Machine-learning estimates, not calculations

Crystal & Theory & Remark & Work per unit area to separate the interface into two free surfaces [J/m²] \\
\hline
Im-3m Fe(110) on C2/m Al2O3(100) & ML-predicted r²SCAN+rVV10 & this method failed a lab check: work of separation & 0.82 \\
tetragonal In(101) on hexagonal Ta$_{5}$N$_{6}$(0001) & ML-predicted r²SCAN+rVV10 & - & 2.01 \\
cubic PdGa(100) on tetragonal Hf$_{5}$Te$_{4}$(100) & ML-predicted r²SCAN+rVV10 & - & 0.98 \\
hexagonal Ti$_{2}$InN(0001) on trigonal Ti$_{3}$O(0001) & ML-predicted r²SCAN+rVV10 & - & 4.82 \\
Cmcm SrSn(010) on P-421c Pd4S(100) & ML-predicted r²SCAN+rVV10 & - & 2.26 \\
hexagonal TaB$_{2}$(10$\bar{1}$2) on cubic TiIr$_{3}$(100) & ML-predicted r²SCAN+rVV10 & - & 5.27 \\
cubic Al(111) on hexagonal ZrB$_{2}$(0001) & ML-predicted r²SCAN+rVV10 & - & 3.63 \\
Pca21 HfO2(100) on F-43m BeS(110) & ML-predicted r²SCAN+rVV10 & - & 0.91 \\
P-3m1 PtSe2(0001) on C2221 Y3TaO7(110) & ML-predicted r²SCAN+rVV10 & this method failed a lab check: work of separation & 0.53 \\
hexagonal WS$_{2}$(0001) on tetragonal LaSF(001) & ML-predicted r²SCAN+rVV10 & - & 0.29 \\
tetragonal NbP(101) on cubic CuS$_{2}$(110) & ML-predicted r²SCAN+rVV10 & - & 3.16 \\
monoclinic Nb$_{2}$Se(001) on tetragonal BiOI(001) & ML-predicted r²SCAN+rVV10 & this method failed a lab check: work of separation & 0.49 \\